Machine-learning estimates, not calculations

| formula | method | remark | work of separation per unit area [J/m2] |
|---|---|---|---|
| PrBr₃ (101̄0) with a NbB₂ (0001) overlayer | ML-r2SCAN+rVV10 | this method failed a lab check: work of separation | 0.9 |
| Ti₅Si₄ (100) with an YbSi₂ (112̄0) overlayer | ML-r2SCAN+rVV10 | - | 2.7 |